# ML estimates (not calculations)

ML-r2SCAN run on C13H15NO3 [P-1] finished: compression modulus = 11.7 GPa
ML-r2SCAN+rVV10 run on R-3m KLaO2(10-11) on P4mm BaTiO3(210) (remark: this method failed a lab check) finished: ideal work of separation (W_sep) = 1.52 J m⁻²
ML-HSE06 run on elemental phosphorus [Cmce], point defect H_i (remark: further charges may be stable) finished: trap level Et − Ev (+/0) = 0.22 eV
ML-r2SCAN+rVV10 run on YSe(100) grown on Ni3Se2(10-11), lattice match 2 (remark: this method failed a lab check) finished: ideal work of separation (W_sep) = 1.47 J m⁻²